Surrogate-model predictions

With ML-predicted HSE06 hybrid DFT, we obtain for the complex formed by a calcium atom occupying a hafnium lattice site and a manganese atom occupying a hafnium lattice site in monoclinic HfO2 (space group P21/c) (remark: shallow levels aren't counted) a charge-state transition level (3-/4-) referenced to the VBM of 3.44 eV.
With ML-predicted HSE06 hybrid DFT, we obtain for the complex formed by a chlorine atom occupying an oxygen lattice site and a germanium atom occupying an aluminum lattice site in alpha-Al2O3 (space group R-3c) (remark: shallow levels aren't counted) a charge-state transition level (-/2-) referenced to the VBM of 7.34 eV.
Calculations on interstitial Ga next to interstitial Na in wurtzite GaN (space group P63mc) with estimated HSE06 hybrid DFT (remark: shallow levels aren't counted) yield a charge-state transition level (2+/0) referenced to the VBM of 2.97 eV.
Calculations on the complex formed by a sodium atom occupying a zinc lattice site and an interstitial fluorine atom in InGaZnO4 (space group P2/m) (ordered alloy phase) with ML-HSE06 hybrid DFT (remark: shallow levels aren't counted) yield an acceptor ionization energy (0/-) of 0.82 eV.
With ML-HSE06 hybrid DFT, we obtain for Hf on Ge's site next to interstitial Cr in α-quartz GeO2 (space group P3121) (remark: shallow levels aren't counted) a charge-state transition level (2+/+) referenced to the VBM of 3.03 eV.
With estimated HSE06 hybrid DFT, we obtain for the complex formed by an iron atom occupying a titanium lattice site and a selenium atom occupying an oxygen lattice site in anatase (TiO2) (remark: shallow levels aren't counted) a charge-state transition level (3+/+) referenced to the VBM of 1.71 eV.
Calculations on Mg on Ga's site next to interstitial Fe in zinc-blende GaAs (space group F-43m) with ML-estimated HSE06 hybrid DFT (remark: shallow levels aren't counted) yield an acceptor ionization energy (0/-) of 1.09 eV.
With ML-HSE06 hybrid DFT, we obtain for As on Zr's site next to Re on Zr's site in monoclinic ZrO2 (space group P21/c) (remark: shallow levels aren't counted) a charge-state transition level (3+/2+) referenced to the VBM of 2.72 eV.
Calculations on the complex formed by a boron atom occupying a silicon lattice site and an interstitial chlorine atom in 4H-SiC with estimated HSE06 hybrid DFT (remark: shallow levels aren't counted) yield a charge-state transition level (+/0) referenced to the VBM of 0.03 eV.
With ML-HSE06 hybrid DFT, we obtain for the complex formed by a titanium atom occupying a gallium lattice site and an interstitial nickel atom in beta-Ga2O3 (space group C2/m) (remark: shallow levels aren't counted) a charge-state transition level (2+/+) referenced to the VBM of 2.74 eV.
Calculations on the complex formed by a zinc atom occupying a silicon lattice site and a zirconium atom occupying a silicon lattice site in beta-Si3N4 (space group P63/m) with estimated HSE06 hybrid DFT (remark: shallow levels aren't counted) yield a charge-state transition level (2-/3-) referenced to the VBM of 5.59 eV.
With surrogate HSE06 hybrid DFT, we obtain for the complex formed by a beryllium atom occupying a silicon lattice site and a nitrogen atom occupying an oxygen lattice site in α-quartz SiO2 (space group P3221) (remark: shallow levels aren't counted) a charge-state transition level (2-/3-) referenced to the VBM of 6 eV.
With ML-estimated HSE06 hybrid DFT, we obtain for the complex formed by a germanium atom occupying an indium lattice site and a rhenium atom occupying an indium lattice site in bixbyite In2O3 (remark: shallow levels aren't counted) a charge-state transition level (3+/2+) referenced to the VBM of 2.04 eV.
Calculations on the complex formed by a substitutional boron impurity and a substitutional gallium impurity in diamond cubic Si with surrogate HSE06 hybrid DFT (remark: shallow levels aren't counted) yield an acceptor ionization energy (0/-) of 0.21 eV.
With ML-estimated HSE06 hybrid DFT, we obtain for the complex formed by a tellurium atom occupying a sulfur lattice site and an interstitial fluorine atom in 2H-MoS2 (space group P63/mmc) (remark: shallow levels aren't counted) an acceptor ionization energy (0/-) of 0.14 eV.
With surrogate HSE06 hybrid DFT, we obtain for the complex formed by a tin atom occupying a silicon lattice site and an interstitial potassium atom in Si2N2O (space group Cmc21) (remark: shallow levels aren't counted) a charge-state transition level (+/-) referenced to the VBM of 3.93 eV.